Ag₂B₃CuMg₂ in P3m1, #156 was studied in ML-r2SCAN (remark: probably metallic, and in good metals electrons carry most of the heat), where its minimum phonon thermal conductivity equals 1.22 W/m-K. Sb₄SiSrZn in Im3̄m, #229 was studied in ML-r2SCAN+rVV10 (remark: probably metallic, and in good metals electrons carry most of the heat), where its minimum phonon thermal conductivity equals 0.423 W/m-K.